Within ML-r2SCAN+rVV10, Fm-3m Ca(111) on I4/mmm Pr2O2Te(102) (remark: this method failed a lab check) is found to have a work of separation of 0.92 J/m².

SrCaFe₈Hg₂O₁₆ (space group P1̄, no. 2) was studied in ML-r2SCAN+U (remark: without LO-TO splitting), where its highest zone-center phonon frequency equals 727 cm-1.

RaBi₂Nb₂O₉ (space group I4/mmm, no. 139) was studied in ML-DFT (r2SCAN), where its electronic permittivity by r2SCAN equals 5.98.

Within ML-r2SCAN+rVV10, amorphous Zr64Hf21Ba15 oxide (remark: a learned potential made the glass) is found to have a Young's modulus of 113 GPa.

Within ML-DFT (r2SCAN), YPd₄Ag (space group Cmmm, no. 65) is found to have a plasma frequency of 4.47 eV.

Within ML-r2SCAN+rVV10, the (0001) surface of Cu2Mo2Te5 (space group P-3) is found to have a work function of 4.75 eV.

Within ML-DFT (r2SCAN), BiIn(BO3)2 (space group R-3) (at 300 K) is found to have an isotopically pure lattice thermal conductivity of 5.1 W/(m K).

The (100) surface of Al2O2(TeO3) (space group P21/c) was studied in ML-DFT (r2SCAN), where its ionization energy equals 6.17 eV.

Ti₄PdRh (space group P6̄m2, no. 187) was studied in ML-DFT (r2SCAN), where its plasma frequency equals 3.32 eV.

Within ML-DFT (r2SCAN), Mg₁₆Ga₁₂Ge (space group Cm, no. 8) is found to have a plasma frequency of 3.91 eV.

Within ML-r2SCAN+rVV10, melt-quenched amorphous Ge₂₂.₅Al₇.₆Si₄.₅O₆₅.₄ (remark: a learned potential made the glass) is found to have a Young's modulus of 57 GPa.

Within ML-r2SCAN+rVV10 with HSE06 band edges, the CsCl-type YAg(100)/cubic CdSe(110) contact (remark: this method failed a lab check) is found to have an electron barrier of -0.32 eV.